Neural-network predictions for materials that may not exist.

A neutral vacant O site (VO) in tetragonal Ba2NiMoO6 in I4/m (μ_O at the O-rich limit) was studied in ML-r2SCAN+U, where its formation enthalpy equals 4.74 eV.

A neutral Zr vacancy in ZrSe3 in P21/m (Zr-rich) was studied in ML-r2SCAN+rVV10, where its formation enthalpy equals 7.07 eV.

Within ML-r2SCAN+rVV10, tetragonal KBeTl3SeBr10 in I4/m is found to have a hole mass of 2.70 mₑ.

Within ML-G0W0 with spin-orbit coupling, monoclinic Ra9Ta8Ti3Nb4O45 in Pc is found to have a predicted E_g of 3.92 eV.

orthorhombic TaNiB(010) in Cmcm was studied in ML-r2SCAN, where its surface energy σ equals 3.03 J m-2.

glassy S0.46Ge0.22Se0.15Al0.1As0.07 was studied in ML-r2SCAN+D3 (remark: a learned potential made the glass), where its energy of formation per atom equals -0.40 eV per atom.

a Sr0.5Ca0.5TiO3/CaZrO3 heterostructure (substrate: LaScO3(001)) was studied in an ML model of a dielectric-dependent hybrid + SOC (remark: this method failed a lab check), where its valence band offset (first layer relative to the second layer) equals 0.82 eV.

tetragonal Y2ScAg(001) in P4/mmm was studied in ML-r2SCAN, where its E_vac − E_F equals 3.44 eV.

glassy As0.64Te0.24Ga0.12 was studied in ML-r2SCAN (remark: a learned potential made the glass), where its zero-frequency dielectric constant equals 19.4.

NaSc(SnO3)2 in R3 was studied in ML-HSE06+D3, where its enthalpy of formation equals -2.26 eV per atom.

monoclinic BaSn2PbSe2S2 in C2 was studied in ML-r2SCAN+rVV10, where its hole mass equals 0.36 mₑ.

Within ML-r2SCAN+U, trigonal SrWO4 in P3 is found to have a conduction-band effective mass of 4.9 mₑ.